Estimates, from a fitted model

Columns: ML-estimated Debye characteristic temperature [kelvins]; ML-estimated bulk modulus B [GPa]; ML-estimated formation enthalpy per atom [eV/atom]; ML-estimated shear modulus [GPa]
P1 Pr1 Se1, 292 77 -1.64 40.9
Co4 La3 Si13 [Pm3̄n], 503 122 -0.55 78
Cu1 Hg2 In1 Se4, 177 53 -0.36 18.0
Sm₀.₉₂Ce₀.₀₈, 155 36.0 -0.04 19.0
CeLu₀.₆Al₀.₄Ge, 244 69 -0.83 40.8
Cd2 Zr1, 245 88 -0.22 42.0
EuAuSe, 179 59 -1.35 25.8
SiV2, 585 187 -0.55 107
Lu1 O5 Pr1 Pt2 S2, 295 118 -2.03 46.0
Lu₀.₈Sc₀.₂MnSi [Pnma], 359 112 -0.63 68
Au₀.₆₇Pd₀.₃₃Te₂, 177 49.9 -0.13 21.6
SmMg2Ga, 319 54 -0.40 34.8
Cu₂.₉Ag₀.₁SbSe₄ [I4̄2m], 234 62 -0.22 21.8
As2 Ca1 Cu2, 281 74 -0.58 31.0
Cu1 Mn2 O2 P2 Sr2, 314 75 -1.62 52
KSn3F3, 208 30.4 -1.83 14.6